Estimated by a model fitted to DFT

Compound	Space group	System	Functional	Result
ferroelectric orthorhombic hafnium oxide	-	Si_Hf–F_i center	estimated HSE06	pair binding energy for (Si_Hf–F_i)′′′ formed from Si_Hf′′ + F_i′ (positive if bound) 0.35 eV
4H-SiC	P63mc	P on Si's site next to interstitial Na	estimated HSE06	pair binding energy for Fermi energy at the conduction band edge (positive if bound) 0.29 eV